Neural-network predictions for known or invented materials (not first-principles results):

rhombohedral LiCoO2 (0001)/tetragonal InGaAs2 (100) [zincblende (110)] interface by ML-r²SCAN+rVV10 with HSE06 band edges -> valence offset (film less substrate) -0.94 eV